Estimates, from a fitted model

Columns: ML-estimated Debye temperature θ_D [kelvins]; ML-estimated melting point [kelvins]; ML-estimated Young's modulus [GPa]; ML-estimated modulus of rigidity [gigapascals]; ML-estimated bulk modulus [GPa]
In2Te2Pt3: 180 1157 80 28.7 90
ScCu2Bi2Se2O4: 240 1259 91 35.7 67
YBe13: 1000 1881 270 124 110
Nb4.71O0.06Te4: 250 1777 111 42.1 80
TiSi2W2C (P4/mmm): 430 2253 306 120 230
YPd2As2: 260 1541 102 36.2 110
TbFeB2: 500 1945 254 102 160
LuTi2Ga1.2In2.8: 290 1424 130 50 90
SNi2Sn: 290 1141 117 44.3 110
Nb3Cd: 230 1716 114 40.9 160
SrLi2Pb2: 170 1028 36.5 14.7 29
MoCoAs2: 380 1533 218 85 150
Ni0.91Co0.09O2 (Pa-3): 490 1298 154 61 120
BiS: 170 959 45.4 18.1 40
ScGa2Ge2 (P-3m1): 310 995 101 39.4 76
TiNiAl: 460 1549 187 70 150
Zr2Mn17: 420 1608 185 75 120
BrVTa: 210 1707 81 31.3 57
Pd2Pb3(AsO)2: 160 1011 73 27.6 70
LuS4As2: 220 969 42.7 17.4 30
Co1.4Fe0.6Sn: 330 1253 158 60 150
Nb0.76Hf0.24: 210 2312 80 30.9 150
Er3ZrGaB6Rh9: 410 1934 247 95 210
Rb0.97Cs0.03Cl: 170 965 19.3 7.5 17